Machine-learning estimates, not calculations

Pnma LaGaO3(001) on I-42d CuGaSe2(110)
functional: ML-r2SCAN+rVV10
work of separation: 1.26 J/m2

P6/mmm YbSi2(10-11)/Cmmm BiTi8O7(010)
functional: ML-r2SCAN+rVV10
work of separation: 1.54 J/m2

Pm-3m TiRu(110)/I4/mmm TiAl3(112)
functional: ML-r2SCAN+rVV10
work of separation: 4.33 J/m2

Fm-3m LaMg3(110)/Fm-3m Cu(110)
functional: ML-r2SCAN+rVV10
work of separation: 2.5 J/m2

Fd-3m Si(111)/Cmcm BaCu4S3(010)
functional: ML-r2SCAN+rVV10
work of separation: 0.68 J/m2

P213 PtAl(111)/Pm-3m LaPb3(100)
functional: ML-r2SCAN+rVV10
work of separation: 2.48 J/m2

P-3m1 Hf2N2S(01-11)/R-3m KErTe2(10-11)
functional: ML-r2SCAN+rVV10
work of separation: 0.39 J/m2

Pm-3m ThTe(110)/I4/mmm Mn3Ga(001)
functional: ML-r2SCAN+rVV10
work of separation: 2.36 J/m2

Cmcm YSi(001)/P4/mmm Sr2Nb5O9(001)
functional: ML-r2SCAN+rVV10
work of separation: 1.37 J/m2

Al(111) deposited on ZnO(10−10) (wurtzite structure)
functional: ML-r2SCAN+rVV10
remark: this method failed a lab check: a work of adhesion's change between two substrates
work of separation: 1.6 J/m2

Pm-3m LaCd(100)/Pmmn Cu3Sn(021)
functional: ML-r2SCAN+rVV10
work of separation: 2.44 J/m2

P4/mmm MnPd(110) on Fm-3m AcH2(111)
functional: ML-r2SCAN+rVV10
work of separation: 2 J/m2

I4/mmm ZrH2(101)/P21/m TiS3(001)
functional: ML-r2SCAN+rVV10
remark: this method failed a lab check: work of separation
work of separation: 2.05 J/m2

P6/mmm ZrB2(10-11)/P42/mnm CoGa3(111)
functional: ML-r2SCAN+rVV10
work of separation: 2.59 J/m2

P63/mcm Hf5Si3(10-10)/Im-3m W(110)
functional: ML-r2SCAN+rVV10
work of separation: 5.54 J/m2

Pnma ZrPtGe(100) on P63/mmc Ru(10-10)
functional: ML-r2SCAN+rVV10
work of separation: 4.69 J/m2